Output of a DFT surrogate (not calculations).

Task: estimate the ML model of a learned potential result for a-Te$_{0.71}$As$_{0.29}$.
Answer: density 5.6 g/cm³

Q: What does ML-r2SCAN+rVV10 with HSE06 band edges give for N$_{S}$ in triclinic Au1 P1 S4 [P$\bar{1}$] (remark: further charges may be stable)?
A: The transition level above valence band (0/-1) is 1.1 eV.